Machine-learning estimates, not calculations

L12 ThRh3 (111) on orthorhombic SrCO3 (001) was studied in ML-predicted r2SCAN+rVV10 (remark: this method failed a lab check: work of separation), where its work of separation W_sep equals 1.11 J m-2.
Pm-3n V3Ge(110) on Fm-3m Ir(111) was studied in ML-predicted r2SCAN+rVV10, where its work of separation W_sep equals 6.14 J m-2.
Within ML-predicted r2SCAN+rVV10, Im-3m W(110) on Pm-3m TbMg(100) is found to have a work of separation W_sep of 3.37 J m-2.
Ibam SiS2(110) on F-43m GaP(110) was studied in ML-predicted r2SCAN+rVV10, where its work of separation W_sep equals 0.18 J m-2.